According to ML-r2SCAN, TiAu6Li (P4/mmm) has a width of the hyperbolic frequency range of 0.000 eV.